Task: estimate the ML-r²SCAN+rVV10 result for Sc2SnGeTe5 (C2/c).
Answer: hole mass 0.39 m_e

Q: What does ML-r²SCAN give for Ca1 Hf2 Mg2 Nb1 Sb3 (R3m, no. 160)?
A: The formation energy is -0.50 eV/atom.

Task: estimate the ML-r²SCAN result for Ba1 Eu2 O10 Si3 (C2/m, no. 12).
Answer: hole mass 10.9 m_e

Task: estimate the ML-r²SCAN result for Fe2 O8 P1 V1 (C2/c, no. 15).
Answer: electronic permittivity by r2SCAN 5.04